According to ML-r2SCAN meta-GGA, the (201) surface of Cu5Ni4Al in P-1 has a work function Φ of 4.90 eV. At the ML-r2SCAN+rVV10 level, an Au3 Ge1 Na1(10-1) slab in Pm shows a work function Φ of 4.03 eV.